Estimates for ideal, clean interfaces

YGe (010) (Cmcm) grown on Au (100) (Fm3̄m) by estimated r2SCAN+rVV10 → work of separation per unit area 2.8 J m-2
ZrTe₅ (010) (Cmcm) grown on NiGe (101) (Pnma) by estimated r2SCAN+rVV10 → work of separation per unit area 1 J m-2
TiAlN₂ (001) (P4/mmm) [rock salt (100)] grown on CuCl (110) (F4̄3m) by estimated r2SCAN+rVV10 (remark: this method failed a lab check: work of separation) → work of separation per unit area 0.9 J m-2
Pm-3m TaIr3(111) on P21 Te2O5(001) by estimated r2SCAN+rVV10 (remark: this method failed a lab check: work of separation) → work of separation per unit area 2 J m-2